We used a machine-learned model to estimate what the named method would give for every value below; these are not calculations or measurements. Some random noise has been added.

For Be occupying one Si site and a single Sc interstitial side by side in SiGe, estimated HSE06 gives the neutral complex binding energy as 2.1 eV.
Note on Fe at a site normally held by Si and substitutional Ga on the Ge site on neighbouring sites in SiGe (F-43m): binding energy (drop in energy from two distant neutral defects to one neutral pair) with estimated HSE06 is about 0.28 eV.
Estimated HSE06 puts the neutral binding energy (referenced to the two isolated neutral defects, positive if pairing is favoured) for O at a site normally held by N immediately neighbouring substitutional Zr on the Ga site in wurtzite GaN at 0.81 eV.
Entry for the nearest-neighbour configuration of a single Au interstitial and an empty Si lattice site in SiGe, ordered as zinc blende (the real alloy is random): estimated HSE06 defect-pair binding energy (all species neutral, positive for attraction) = about 3.3 eV.
Applied to an interface between WSi2 and Si(001) containing Bi on the Si sublattice (remark: an idealized interface), estimated r2SCAN gives the interfacial segregation energy as -0.83 eV.
